Estimated by a model fitted to DFT

| Formula | System | Method | Remark | Charge-state transition level (3+/1+) referenced to the VBM [eV] |
|---|---|---|---|---|
| α-quartz SiO2 | lithium interstitial paired with an oxygen vacancy defect | ML-predicted HSE | shallow levels aren't counted | 1.69 |